Predictions of a model fitted to DFT (not calculations):

According to an ML model of a dielectric-dependent hybrid+SOC, AgTaO3/SrSnO3 on SrTiO3(001) (remark: this method failed a lab check) has a CBO (SrSnO₃ − AgTaO₃) of 0.20 eV. According to ML-r²SCAN, K₄O₁₉PtSe₂Ta₄ in P2₁ has a hole eff. mass of 10.3 m_e.